Estimated by a model fitted to DFT

formula  theory  remark  ideal work of separation [J m-2]
cubic AgCl(100) covered by defect chalcopyrite ZnIn2Se4(001)  ML-predicted r²SCAN+rVV10  -  0.96
I4/mmm Pr2O2Te(101) on R-3m Bi2Te3(0001)  ML-predicted r²SCAN+rVV10  -  0.4
I4/mmm TiAl3(001) on Pm-3n Nb3Pt(100)  ML-predicted r²SCAN+rVV10  -  4.41
hexagonal AlN(11-20) covered by orthorhombic LaGaO3(110)  ML-predicted r²SCAN+rVV10  -  2.19
Fm-3m Cu(110) on P63/mmc SrCuAs(0001)  ML-predicted r²SCAN+rVV10  this method failed a lab check: work of separation  1.15
trigonal Cs2PtC2(10-10) covered by orthorhombic K2Se3(010)  ML-predicted r²SCAN+rVV10  -  0.48
cubic CdF2(111) covered by cubic AuZn(111)  ML-predicted r²SCAN+rVV10  this method failed a lab check: work of separation  0.76
I4/mmm ZrH2(112) on Fm-3m Co2MnGa(110)  ML-predicted r²SCAN+rVV10  -  2.92